Machine-learning estimates, not calculations

Within ML-predicted r2SCAN+rVV10, cubic Th (100) deposited on trigonal GeO2 (01-11) (remark: this method failed a lab check: work of separation) is found to have a work of separation of 3.58 J/m².